Neural-network predictions

Task: estimate the ML-r²SCAN+rVV10 result for orthorhombic SrMo9S27 [Fddd, #70].
Answer: hole effective mass 4.9 mₑ

Task: estimate the ML-r²SCAN+rVV10 result for triclinic C14F11ClW2O [P-1, #2].
Answer: hole effective mass 15.7 mₑ

Task: estimate the ML-r²SCAN+rVV10 result for trigonal Y4As2S3 [P-3m1, #164].
Answer: hole effective mass 0.75 mₑ

Task: estimate the ML-r2SCAN result for monoclinic K2Y2HfS6 [C2/m, #12].
Answer: hole effective mass 0.88 mₑ

Q: What does ML-r2SCAN give for monoclinic LiNiPaSe3 [P21/m, #11]?
A: The hole effective mass is 2.43 mₑ.

Q: What does ML-r²SCAN+rVV10 give for Rb2ZrAs2Se6 [P212121]?
A: The hole effective mass is 2.03 mₑ.

Q: What does ML-HSE06 give for monoclinic Ca2InNpO6 [C2/m, #12]?
A: The hole effective mass is 6.8 mₑ.

Q: What does ML-r²SCAN+rVV10 give for CsRb(SeH)2 [Pm]?
A: The hole effective mass is 1.70 mₑ.

Q: What does ML-r²SCAN+rVV10 give for Ba2MnSb2S7 [P-1]?
A: The hole effective mass is 4.7 mₑ.

Q: What does ML-r2SCAN give for rhombohedral Ca2BiAsO6 [R-3, #148]?
A: The hole effective mass is 0.97 mₑ.

Task: estimate the ML-r²SCAN+U result for triclinic Mg7Mn5Fe5Ge6O32 [P-1, #2].
Answer: hole effective mass 10.0 mₑ

Task: estimate the ML-r²SCAN+rVV10 result for hexagonal Li2HfCd3Te6 [P6422, #181].
Answer: hole effective mass 0.53 mₑ

Q: What does ML-r²SCAN+rVV10 give for orthorhombic BaLuAgS3 [Pnma, #62]?
A: The hole effective mass is 0.94 mₑ.

Q: What does ML-r2SCAN give for tetragonal Mg30CdPtO32 [P4/mmm, #123]?
A: The hole effective mass is 5.4 mₑ.

Q: What does ML-r²SCAN+rVV10 give for cubic Na8TiP4 [Fd-3m, #227]?
A: The hole effective mass is 2.56 mₑ.

Task: estimate the ML-r2SCAN result for Gd(HCO2)3 [R3m].
Answer: hole effective mass 2.43 mₑ

Task: estimate the ML-r²SCAN+U result for orthorhombic ScCrO4 [C2221, #20].
Answer: hole effective mass 4.2 mₑ

Q: What does ML-r2SCAN give for Nd2ReO5 [I4/m]?
A: The hole effective mass is 3.6 mₑ.

Task: estimate the ML-r2SCAN result for tetragonal PbMoO3 [P41, #76].
Answer: hole effective mass 1.80 mₑ

Task: estimate the ML-r2SCAN result for tetragonal LaYO3 [P4/mmm, #123].
Answer: hole effective mass 1.50 mₑ

Task: estimate the ML-r²SCAN+rVV10 result for orthorhombic Cs9YH6S3 [Cmcm, #63].
Answer: hole effective mass 4.4 mₑ

Q: What does ML-r²SCAN+rVV10 give for rhombohedral Rb2K2BeP2 [R-3m, #166]?
A: The hole effective mass is 2.95 mₑ.

Task: estimate the ML-r²SCAN+rVV10 result for rhombohedral C5H4CdN2O5 [R-3c, #167].
Answer: hole effective mass 5.4 mₑ

Q: What does ML-r²SCAN+rVV10 give for monoclinic ZnBeSe2 [Cc, #9]?
A: The hole effective mass is 0.62 mₑ.